Machine-learning estimates, not calculations

Formula & Method & Remark & Result \\
\hline
Ag$_{2}$O(110) on an Ag$_{2}$GeS$_{3}$(100) substrate & estimated r2SCAN+rVV10 & - & interface separation energy 1.04 J/m^2 \\
YRh$_{2}$(100) on an AlGaN$_{2}$(010) [wurtzite (10-10)] substrate & estimated r2SCAN+rVV10 & this method failed a lab check: work of separation & interface separation energy 2.79 J/m^2 \\
Fm-3m Rh(100) on Cmcm HfTe5(021) & estimated r2SCAN+rVV10 & - & interface separation energy 2.3 J/m^2 \\
SiTe$_{2}$(01$\bar{1}$1) on a BaSrTi$_{2}$O$_{6}$(110) [perovskite (100)] substrate & estimated r2SCAN+rVV10 & this method failed a lab check: work of separation & interface separation energy 0.47 J/m^2 \\
NbRh$_{3}$(100) on a Mo$_{2}$N(001) substrate & estimated r2SCAN+rVV10 & - & interface separation energy 4.1 J/m^2 \\
AgScO$_{2}$(0001) on a SiC(111)A (F$\bar{4}$3m) substrate & estimated r2SCAN+rVV10 & - & interface separation energy 2.45 J/m^2 \\
Nb$_{3}$Ge(111) on a ZrS(001) substrate & estimated r2SCAN+rVV10 & - & interface separation energy 1.99 J/m^2 \\
Cu$_{2}$GeTe$_{3}$(010) on a SrMg$_{2}$N$_{2}$(10$\bar{1}$1) substrate & estimated r2SCAN+rVV10 & this method failed a lab check: work of separation & interface separation energy 0.67 J/m^2 \\
Pt(111) on an AuZn(100) substrate & estimated r2SCAN+rVV10 & - & interface separation energy 3.77 J/m^2 \\
Al(001) on a WO$_{3}$($\bar{1}$01) substrate & estimated r2SCAN+rVV10 & this method failed a lab check: a work of adhesion's change between two substrates & work of interfacial separation per unit area 1.19 J/m^2 \\
LaBi(100) on a Pd$_{4}$Se(001) substrate & estimated r2SCAN+rVV10 & - & interface separation energy 2.31 J/m^2 \\
YPt$_{3}$(110) on a Cu(100) substrate & estimated r2SCAN+rVV10 & - & interface separation energy 3.71 J/m^2 \\
Hf$_{3}$Te$_{2}$(001) on a TiH$_{2}$(101) substrate & estimated r2SCAN+rVV10 & - & interface separation energy 0.5 J/m^2 \\
LaPt$_{2}$(100) on a ZnAs$_{2}$(100) substrate & estimated r2SCAN+rVV10 & this method failed a lab check: work of separation & interface separation energy 1.93 J/m^2 \\
Bi(01$\bar{1}$2) on a MgWO$_{4}$(010) substrate & estimated r2SCAN+rVV10 & this method failed a lab check: work of separation & interface separation energy 0.29 J/m^2 \\
Pnma IrSi(011) on R-3m RbErS2(0001) & estimated r2SCAN+rVV10 & this method failed a lab check: work of separation & interface separation energy 0.34 J/m^2 \\
LaRh$_{2}$(111) on a ScSe(100) substrate & estimated r2SCAN+rVV10 & - & interface separation energy 1.54 J/m^2 \\
TaSb$_{2}$(20$\bar{1}$) on a PbS(110) substrate & estimated r2SCAN+rVV10 & this method failed a lab check: work of separation & interface separation energy 0.57 J/m^2 \\
Ac(110) on a monoclinic MoO$_{2}$(100) substrate & estimated r2SCAN+rVV10 & - & interface separation energy 2.18 J/m^2 \\
GaAs(111)B on a hexagonal ZnS(0001)B substrate & estimated r2SCAN+rVV10 & - & interface separation energy 0.49 J/m^2 \\
TbHg(100) on a Zr$_{3}$GeO$_{8}$(001) substrate & estimated r2SCAN+rVV10 & this method failed a lab check: work of separation & interface separation energy 3.38 J/m^2 \\
PtSe$_{2}$(0001) on an Al(111) substrate & estimated r2SCAN+rVV10 & - & interface separation energy 0.73 J/m^2 \\
SiO$_{2}$(101) (P4$_{3}$2$_{1}$2) on a KF(100) substrate & estimated r2SCAN+rVV10 & - & interface separation energy 1 J/m^2 \\
RuB$_{2}$(001) on an YGe(001) substrate & estimated r2SCAN+rVV10 & - & interface separation energy 2.87 J/m^2 \\
ZnSe(100) on a ZnAl$_{2}$O$_{4}$(100) substrate & estimated r2SCAN+rVV10 & - & interface separation energy 1.91 J/m^2 \\
Pm-3m LaB6(111) on Cmcm CrB(010) & estimated r2SCAN+rVV10 & - & interface separation energy 3.24 J/m^2 \\
Ti$_{2}$AlN(0001) on a Nb(110) substrate & estimated r2SCAN+rVV10 & - & interface separation energy 4.88 J/m^2 \\
Os(0001) on an YAlO$_{3}$(001) substrate & estimated r2SCAN+rVV10 & this method failed a lab check: a work of adhesion's change between two substrates & work of interfacial separation per unit area 1.69 J/m^2 \\
ErMg(100) on a Ru(0001) substrate & estimated r2SCAN+rVV10 & - & interface separation energy 3.8 J/m^2 \\
Pm-3m TmMg(100) on R-3m HgIn(10-14) & estimated r2SCAN+rVV10 & - & interface separation energy 2.64 J/m^2 \\
PtGe(001) on a Hf(10$\bar{1}$1) substrate & estimated r2SCAN+rVV10 & - & interface separation energy 3.97 J/m^2 \\
TiGe$_{2}$(111) on a Ta$_{4}$AlC$_{3}$(0001) substrate & estimated r2SCAN+rVV10 & - & interface separation energy 3.67 J/m^2 \\